ML-HSE gives the LiMg2AgBi2S6(10-1) surface [P21/m, monoclinic] (from the bulk band edges) an ionisation energy of 5.1 eV. ML-r²SCAN predicts that the (010) surface of MnCrO3 [Ibca] (from the bulk band edges) has an ionisation energy of 5.3 eV. ML-r²SCAN predicts that the (111) surface of KMn3O6 [Cmcm] (from the bulk band edges) has an ionisation energy of 5.2 eV. ML-HSE predicts that the KHgGeAs2(110) surface [P-1, triclinic] (from the bulk band edges) has an ionisation energy of 4.1 eV. ML-HSE gives the C14H14Br2As4Sn(102) surface [P2/c, monoclinic] (from the bulk band edges) an ionisation energy of 5.6 eV. ML-r2SCAN+rVV10 gives the MgMnTe2(001) surface [P-4m2, tetragonal] (from the bulk band edges) an ionisation energy of 6.9 eV. ML-r2SCAN+U gives the NaCrTiO4(110) surface [Imma, orthorhombic] (from the bulk band edges) an ionisation energy of 4.8 eV. ML-r²SCAN predicts that the Ba3GeO5(112) surface [I4/mcm, tetragonal] (from the bulk band edges) has an ionisation energy of 2.5 eV. ML-HSE predicts that the (01-15) surface of Ca15Sn17O48 [R3] (from the bulk band edges) has an ionisation energy of 6.2 eV. ML-r²SCAN gives the Be7SnTe8(11-20) surface [P3m1, trigonal] (from the bulk band edges) an ionisation energy of 4.6 eV. ML-r2SCAN+rVV10 gives the Ir(SON)F(001) surface [Pnma, orthorhombic] (from the bulk band edges) an ionisation energy of 6.1 eV. ML-HSE gives the InAlN2(110) surface [I-42d, tetragonal] (from the bulk band edges) an ionisation energy of 6.3 eV. ML-HSE gives the (010) surface of Ag2ScRuO5 [P2/c] (from the bulk band edges) an ionisation energy of 6.4 eV. ML-HSE gives the (101) surface of Rb2WO4 (dirubidium tungstate) [Pnma, orthorhombic] (from the bulk band edges) an ionisation energy of 7.0 eV. ML-HSE gives the Mg3Al12Ga5P19(0001) surface [R3m, rhombohedral] (from the bulk band edges) an ionisation energy of 5.4 eV. ML-r²SCAN gives the (120) surface of LiO2 (lithium superoxide) [Pnnm, orthorhombic] (from the bulk band edges) an ionisation energy of 5.3 eV. ML-r2SCAN+U predicts that the Mn(BF4)F(001) surface [C2/c, monoclinic] (from the bulk band edges) has an ionisation energy of 7.8 eV. ML-r²SCAN gives the (10-12) surface of Yb2O2(CN2) [P-3m1, trigonal] (from the bulk band edges) an ionisation energy of 5.5 eV. ML-r²SCAN gives the CsAgCrO4(010) surface [Pnma, orthorhombic] (from the bulk band edges) an ionisation energy of 6.0 eV. ML-HSE predicts that the Ce2VO2Se2(110) surface [C2/m, monoclinic] (from the bulk band edges) has an ionisation energy of 4.0 eV. ML-HSE gives the CrPtSbO6(110) surface [P42nm, tetragonal] (from the bulk band edges) an ionisation energy of 8.0 eV. ML-r²SCAN gives the (100) surface of BaMgTe2O7 [Ama2] (from the bulk band edges) an ionisation energy of 5.6 eV. ML-r²SCAN gives the Y4Ti3O12(21-3) surface [P-1, triclinic] (from the bulk band edges) an ionisation energy of 6.6 eV. ML-r2SCAN+rVV10 predicts that the (010) surface of CsCuS3 [C2/c] (from the bulk band edges) has an ionisation energy of 4.0 eV. ML-r2SCAN+U predicts that the ZrVO4(100) surface [Cmmm, orthorhombic] (from the bulk band edges) has an ionisation energy of 6.3 eV. ML-r²SCAN predicts that the (101) surface of ThO2 [P43212] (from the bulk band edges) has an ionisation energy of 6.1 eV. ML-HSE predicts that the In2TaO5(110) surface [I4/m, tetragonal] (from the bulk band edges) has an ionisation energy of 5.7 eV. ML-HSE gives the LiYb2F7(010) surface [Cmm2, orthorhombic] (from the bulk band edges) an ionisation energy of 9.8 eV. ML-r²SCAN gives the Fr2NbF6(0001) surface [P-3m1, trigonal] (from the bulk band edges) an ionisation energy of 2.8 eV. ML-r²SCAN gives the KGaTi2O6(011) surface [C2/c, monoclinic] (from the bulk band edges) an ionisation energy of 7.0 eV. ML-r²SCAN gives the KNaGdScS4(111) surface [P21/c, monoclinic] (from the bulk band edges) an ionisation energy of 5.1 eV. ML-HSE predicts that the CaAuGaO4(010) surface [Pnna, orthorhombic] (from the bulk band edges) has an ionisation energy of 6.6 eV.